Estimated by a model fitted to DFT

fcc Pt(111)/tetragonal Ba2OTe(001)
functional: ML-r²SCAN+rVV10
remark: this method failed a lab check: work of separation
work of separation W_sep: 1.3 J/m²

ZrSi2-type HfGe2(021)/tetragonal ZrS(001)
functional: ML-r²SCAN+rVV10
work of separation W_sep: 0.7 J/m²

tetragonal MnGa(001)/cubic FeNi3(111)
functional: ML-r²SCAN+rVV10
work of separation W_sep: 4.3 J/m²

fcc Pd(111)/orthorhombic SrZnO2(001)
functional: ML-r²SCAN+rVV10
remark: this method failed a lab check: work of separation
work of separation W_sep: 1.6 J/m²

P63/mmc Cd(0001) on Fd-3m LuRh2(111)
functional: ML-r²SCAN+rVV10
work of separation W_sep: 2.9 J/m²

hexagonal LiO(0001)/trigonal SrZn2As2(10-11)
functional: ML-r²SCAN+rVV10
work of separation W_sep: 0.9 J/m²

TiN(001) in contact with YOF(0001)
functional: ML-r²SCAN+rVV10
remark: this method failed a lab check: a work of adhesion's change between two substrates
work of separation W_sep: 0.6 J/m²

Sr(111) in contact with TaB(101)
functional: ML-r²SCAN+rVV10
remark: this method has passed no lab check, and failed one on pairs that react
work of separation W_sep: 1.9 J/m²

cubic MgAu(111)/tetragonal BiOI(001)
functional: ML-r²SCAN+rVV10
remark: this method failed a lab check: work of separation
work of separation W_sep: 0.5 J/m²

MoSi2-type OsAl2(101)/rhombohedral B6As(10-11)
functional: ML-r²SCAN+rVV10
work of separation W_sep: 3.4 J/m²

P42/n Nb3Si(100) on Fm-3m KCl(100)
functional: ML-r²SCAN+rVV10
remark: this method failed a lab check: work of separation
work of separation W_sep: 0.7 J/m²

tetragonal Nb4O5(100)/B2 TbMg(111)
functional: ML-r²SCAN+rVV10
work of separation W_sep: 3.1 J/m²

cubic TiIr3(110)/cubic Ir(111)
functional: ML-r²SCAN+rVV10
work of separation W_sep: 5 J/m²

fcc Pt(100)/cubic MgSe2(100)
functional: ML-r²SCAN+rVV10
remark: this method failed a lab check: work of separation
work of separation W_sep: 2.2 J/m²

tetragonal TaO2(110)/cubic LiBr(100)
functional: ML-r²SCAN+rVV10
remark: this method failed a lab check: work of separation
work of separation W_sep: 0.9 J/m²

tetragonal NbPd3(112)/rhombohedral RbErS2(10-14)
functional: ML-r²SCAN+rVV10
remark: this method failed a lab check: work of separation
work of separation W_sep: 1.2 J/m²